Output of a DFT surrogate for materials that may not exist (not simulated directly):

With ML-r2SCAN with HSE06 band edges, we obtain for an YSn3 contact to β-Ga2O3 (100) (remark: this method failed a lab check) a Schottky barrier Φp of 3.97 eV. Calculations on glassy Si0.68P0.32O2.16 with ML-r2SCAN+rVV10 (remark: a learned potential made the glass) yield an average bond length of 1.598 Å. Calculations on tetragonal Ag2LaGaSe4 in I-4, tetragonal with ML-r2SCAN and r2SCAN+rVV10 yield a highest LO frequency of the IR-active modes of 252 cm-1. With ML-r²SCAN, we obtain for YRhMg2 in Cmcm an average acoustic velocity of 2.65 km/s. With ML-r²SCAN, we obtain for orthorhombic RhIrS in Pnma, orthorhombic an average acoustic velocity of 3.02 km/s. Calculations on monoclinic Mg2Al5 in C2/c, monoclinic with ML-r²SCAN yield a minimum principal-axis bare plasma energy ħω_p,min of 7.89 eV. Calculations on a Be5Au contact to F-terminated diamond (111) with ML-r2SCAN with HSE06 band edges (remark: this method failed a lab check) yield a Schottky barrier Φp of 4.71 eV. Calculations on a neutral Ti vacancy in Ti2Ir5GaB2 in P4/mbm (Ti-rich) with ML-r²SCAN yield a formation energy before geometry optimization of 2.77 eV.